Estimates, from a fitted model

# ML-estimated lattice constant a [Å]
Pb0.933Sr2Zn0.15Mn0.85O4.16 (P4/mmm, No. 123): 5.399
Cu3Se2F2 (I213, No. 199): 8.28
SrGe0.1Ga0.9Sn (P63/mmc): 4.607
Al2TlO4F (P4/mmm, No. 123): 5.184
Cu3Au4(OF)6 (I-43m): 7.33
RbSr4Mo3O (I4/mcm): 10.04
Ba3InBrO4 (I4/mcm, No. 140): 8.16
La2Ni12P7 (P-6, No. 174): 9.42